Estimates, from a fitted model

# ML-estimated work function Φ [eV]; ML-estimated thermal conductivity [W/(cm K)]; ML-estimated formation enthalpy per atom [eV/atom]; ML-estimated Young's modulus [GPa]
TiS0.58Se1.42 is 5.51, 0.0303, -1.29, 59
Li2GeTeSe2 is 5.08, 0.0161, -0.79, 30.4
Li0.35Cd0.5Ge1.5Al0.65N3 is 5.17, 0.086, -0.59, 222
TiGe0.672C0.288 is 4.17, 0.205, -0.79, 244
Sm0.15Ca0.85B6 is 2.85, 0.173, -0.43, 228
TlBi0.28Sb0.72Te2 is 4.77, 0.0078, -0.23, 49.8
Hf3Ge1.9Si0.1 is 4.01, 0.094, -0.78, 211
RbTaCo3Pd3O9 is 4.27, 0.0274, -1.49, 117
Pd2S3O8 is 5.46, 0.057, -1.10, 29.8
CdAu2SnS4 is 5.48, 0.0146, -0.33, 35.8
ZrO1.8Se0.2 is 4.75, 0.0456, -3.59, 207
Ta5AlS8 is 5.01, 0.0272, -1.16, 131
GeZnS2 is 5.37, 0.0341, -0.66, 57
Ti0.9Ni0.1Si0.96 is 4.38, 0.096, -0.73, 250
Fe0.96Sn0.04 is 4.52, 0.361, 0.02, 195
As2Te2S is 5.09, 0.0103, -0.10, 51
Bi1.71Sb0.29Te1.85Se1.15 is 5.09, 0.0081, -0.21, 50.0
Ag2Hf is 4.41, 0.299, -0.10, 128
tetragonal CsMn2As2 (space group I4/mmm, tetragonal) is 1.91, 0.0191, -0.53, 46.8
Cd2Ge (space group Fm-3m) is 4.27, 0.176, 0.01, 65
Ti0.61Sr0.39GaO3 is 4.53, 0.0256, -2.78, 151
La2C2.8435N0.1815 is 2.52, 0.0247, -0.41, 109
Ti5Si1.33Al1.67 is 4.11, 0.070, -0.58, 196
rhombohedral Ni0.23Zn0.77O (space group R-3m, rhombohedral) is 4.98, 0.074, -1.64, 189
ErZn2 is 3.80, 0.224, -0.44, 106
Ca0.1Tb0.9 is 2.87, 0.051, -0.04, 44.7
PbH6Cl3NO is 4.83, 0.0061, -0.83, 23.9
BaCeN2 is 2.38, 0.0380, -1.35, 112
CrPSe4 is 4.92, 0.0329, -0.40, 43.7
Tm0.08Ho0.92 is 3.17, 0.085, -0.09, 65
orthorhombic SrCd0.9Ca0.1O2 (space group Pnma, orthorhombic) is 4.03, 0.0193, -2.29, 129
YbTaIr2 is 3.45, 0.170, -0.69, 186